Source of all values: a machine-learned model estimating the named method's output, not calculations or measurements. Some random noise has been added.

Within the ML-predicted HSE06 approximation, the pair dissociation energy (energy needed to split the neutral pair into isolated neutral defects) for a substitutional Fe atom directly beside an interstitial Na atom in Ge takes the value 1.1 eV.
When Te substituting for Ge and the Pt-on-Ge substitution in adjacent positions in the germanium lattice (remark: all defects neutral) is treated with ML-predicted HSE06, the defect-pair binding energy is 1.57 eV.
In the ML-predicted HSE06 description of Si with a single Ta interstitial sitting right next to Ag at an interstitial site, the neutral-state binding energy is 0.8 eV.
The short answer is that the ML-predicted HSE06 defect-pair binding energy for the 1NN complex of substitutional Te with interstitial Na in Ge (Fd-3m) (remark: all defects neutral) is 0.54 eV.
The ML-predicted HSE06 number for the neutral-interstitial binding energy of interstitial Co bound to a monovacancy with four In substituted in its first shell in silicon is 1.6 eV.
